# ML estimates for real and hypothetical materials (not first-principles results)

Task: estimate the ML-DFT (r2SCAN) result for Zn$_3$(PO$_4$)$_2$ in R3.
Answer: modulus of elasticity 60 GPa

Q: What does ML-DFT (r2SCAN) give for InNb$_3$O$_9$ in Cmcm?
A: The modulus of elasticity is 123 GPa.

Q: What does ML-r2SCAN+rVV10 give for Ca$_2$Ti$_5$N$_8$ in Cc?
A: The modulus of elasticity is 211 GPa.

Task: estimate the ML-DFT (r2SCAN) result for PdPZn in I4mm.
Answer: modulus of elasticity 83 GPa

Q: What does ML-DFT (r2SCAN) give for Ca$_2$Mn$_3$N$_5$ in P2/m?
A: The modulus of elasticity is 153 GPa.

Q: What does ML-DFT (r2SCAN) give for YCoSi3 in C2/m?
A: The modulus of elasticity is 199 GPa.

Task: estimate the ML-DFT (r2SCAN) result for SmPdHg in P$\bar{6}$2m.
Answer: modulus of elasticity 74 GPa

Task: estimate the ML-DFT (r2SCAN) result for Zr$_2$MoZn in P4/mmm.
Answer: modulus of elasticity 99 GPa

Task: estimate the ML-DFT-PBEsol result for NiGe$_4$ in Fd$\bar{3}$m.
Answer: modulus of elasticity 92 GPa

Q: What does ML-r2SCAN+rVV10 give for Na$_2$MgGeTe$_2$Se$_2$ in C2/c?
A: The modulus of elasticity is 30.6 GPa.

Task: estimate the ML-r2SCAN+rVV10 result for Sc$_3$GaS$_6$ in Cmc2$_1$.
Answer: modulus of elasticity 97 GPa

Q: What does ML-DFT (r2SCAN) give for CrTeO₄ in C2/m, #12?
A: The modulus of elasticity is 182 GPa.

Task: estimate the ML-r2SCAN+rVV10 result for ZrC in F-43m.
Answer: modulus of elasticity 238 GPa

Task: estimate the ML-DFT (r2SCAN) result for Ag$_2$NiP$_2$S$_7$ in Pmma.
Answer: modulus of elasticity 29.2 GPa

Task: estimate the ML-r2SCAN+U result for K$_3$HoCr$_4$(PO$_4$)$_8$ in C2.
Answer: modulus of elasticity 106 GPa

Q: What does ML-DFT (r2SCAN) give for Hf$_3$ZrAs$_4$ in P6$_3$/mmc?
A: The modulus of elasticity is 186 GPa.

Q: What does ML-DFT (r2SCAN) give for ZrP in Cmcm?
A: The modulus of elasticity is 210 GPa.

Task: estimate the ML-DFT (r2SCAN) result for GaCuIn in Pnma.
Answer: modulus of elasticity 85 GPa

Task: estimate the ML-DFT (r2SCAN) result for NaLi$_3$Ta$_4$Sn$_4$O$_{24}$ in P$\bar{3}$1c.
Answer: modulus of elasticity 146 GPa

Task: estimate the ML-DFT (r2SCAN) result for MnAl3InSn2As in P-4m2.
Answer: modulus of elasticity 76 GPa

Task: estimate the ML-DFT (r2SCAN) result for CaHfAu$_2$ in P4/mmm.
Answer: modulus of elasticity 91 GPa

Task: estimate the ML-r2SCAN+U result for Ni7MnTa16O48 in C2/m.
Answer: modulus of elasticity 243 GPa

Task: estimate the ML-DFT (r2SCAN) result for Sr2Ni3AgP4 in P-4m2.
Answer: modulus of elasticity 148 GPa

Task: estimate the ML-DFT (r2SCAN) result for W16Mn15Ru in Immm.
Answer: modulus of elasticity 286 GPa